aluminum gallium bismuth oxide (Al4Ga3Bi3O15) [P1], (110) face / ML-DFT (r2SCAN) / γ_surf: 1.12 J m⁻²
amorphous P35Ni33Si25La7 oxide / ML-r²SCAN with HSE06's shift (remark: a learned potential made the glass; this method failed a lab check) / estimated Tauc optical gap: 5.56 eV
SrZnF4(001) [I4_1/a]/Bi2Al4O9(010) [Pbam] heterostructure, coincidence cell 2 / ML-r²SCAN+rVV10 with HSE06 band edges / valence-band offset (film minus the substrate): -2.89 eV
Al1 Ga1 S2 Se1 [Cc], S-site F (F(S)) / ML-hybrid DFT (HSE06) (remark: further charges may be stable) / charge-state transition level (0/−) referenced to the VBM: 1.95 eV
H-terminated diamond(111)–V2AlC interface / ML-DFT (r2SCAN) / interface energy per unit area: 1.29 J m⁻²
RhF3(01-12) [R-3c]/ZnAl2S4(100) [Fd-3m] heterostructure / ML-r²SCAN+rVV10 with HSE06 band edges / valence-band offset (film minus the substrate): -0.75 eV
potassium palladium selenide (K2PdSe2) [Immm] / ML-DFT (r2SCAN) / formation energy from the elements: -1.06 eV per atom
beryllium iron bromide (BeFe2Br8) [R3] / ML-r²SCAN+U+rVV10 / CBM effective mass: 28 m₀
Ge7 Se8 Sn1 [R3m], interstitial Ge (Ge(i)) / ML-r²SCAN+rVV10 with HSE06 band edges (remark: further charges may be stable) / charge-state transition level (0/−) referenced to the VBM: 0.46 eV
cesium erbium telluride (Cs2Er3Te6) [C2/m], (111) face / ML-DFT (r2SCAN) / work function φ: 4.43 eV
calcium scandium manganese nitride (Ca9Sc3Mn8N4) [R3m] / ML-DFT (PBEsol) / compression modulus: 55 GPa
Ge1 K6 O6 Pd2 [P2/c] / ML-DFT (r2SCAN) / static relative permittivity: 8.7